These calculated values have been blurred a little, so none is exact.

Evaluating the energy on the substitutional site in the first atomic layer of Si relative to the main interface site for sulfur occupying Ge or Si lattice sites at the interface of Si0.5Ge0.5 on (001)-oriented silicon (1.69·10¹⁴ at./cm²) (remark: the alloy is an ordered stand-in) with approximate HSE06 gives 0.05 eV.
Estimated peak energy of the highest guest-atom jump for vacancy-mediated sulfur diffusion on the arsenic sublattice in zinc-blende GaAs (+2 charge state) (remark: The guest and the vacancy have formal charges of one sign, so they may repel, and be kept together only by the definition) (approximate r2SCAN): about 1.9 eV.
The approximate r2SCAN prediction for the energy of segregation to the interface from within In0.5Al0.5P of Sb replacing P at the interface between In0.5Al0.5P and the In0.5Ga0.5P(001) substrate (1.55·10¹⁴ at./cm²) is about -0.1 eV.
Density functional theory with approximate r2SCAN puts the Em in the (1 0 0) plane (upper bound) for In_{i} migration in θ-Al2O3 (+1 charge state) at about 3.06 eV.
